Estimated by a model fitted to DFT

At the ML-r²SCAN+rVV10 level, an orthorhombic CaAg(010)/tetragonal Ta₅Si₃(211) junction shows a work of separation of 2 J/m².
According to ML-r²SCAN+rVV10, a L12 ScRh₃(111)/cubic BaO(100) junction (remark: this method failed a lab check: work of separation) has a work of separation of 1.21 J/m².
At the ML-r²SCAN+rVV10 level, Pnma TiSi(210) on C2/m NbSb2(10-1) shows a work of separation of 1.39 J/m².
At the ML-r²SCAN+rVV10 level, a sulvanite-type Cu₃TaTe₄(100)/stannite Cu₂CdGeTe₄(001) junction shows a work of separation of 0.79 J/m².
At the ML-r²SCAN+rVV10 level, a tetragonal MnPd(110)/cubic Mg₂Sn(111) junction (remark: this method failed a lab check: work of separation) shows a work of separation of 1.81 J/m².
At the ML-r²SCAN+rVV10 level, Pnma FeB(001) on P6/mmm SrAg5(11-21) shows a work of separation of 2.08 J/m².
At the ML-r²SCAN+rVV10 level, Pnma Ni2Si(100) on P-1 Ca2V2O7(101) (remark: this method failed a lab check: work of separation) shows a work of separation of 1.26 J/m².
At the ML-r²SCAN+rVV10 level, P21/m PbTi3O7(100) on Fm-3m CaF2(110) shows a work of separation of 1.06 J/m².
At the ML-r²SCAN+rVV10 level, Fm-3m Au(110) on P41212 SiO2(100) (remark: this method failed a lab check: work of separation) shows a work of separation of 1.7 J/m².
At the ML-r²SCAN+rVV10 level, the N-terminated MoN(112̄0)–Be(0001) interface (remark: this method has passed no lab check, and failed one on pairs that react) shows a work of separation of 2.45 J/m².
According to ML-r²SCAN+rVV10, a CsCl-type NdZn(100)/hexagonal Pt₂B(0001) junction has a work of separation of 3.69 J/m².
According to ML-r²SCAN+rVV10, a fcc Ag(110)/tetragonal Ba₂ZnN₂(101) junction (remark: this method failed a lab check: work of separation) has a work of separation of 1.02 J/m².
According to ML-r²SCAN+rVV10, a cubic ScNiSb(110)/hexagonal SrCuAs(101̄0) junction has a work of separation of 1.37 J/m².
According to ML-r²SCAN+rVV10, a rock-salt NdS(100)/orthorhombic Nb₃B₄(001) junction has a work of separation of 2.07 J/m².
At the ML-r²SCAN+rVV10 level, Na(110) on Sr-ended SrHfO3(101) (orthorhombic perovskite structure) (remark: this method failed a lab check: a work of adhesion's change between two substrates) shows a work of separation of 0.54 J/m².
According to ML-r²SCAN+rVV10, P63/mmc MoTe2(0001) on P42/mnm TiO2(110) has a work of separation of 0.29 J/m².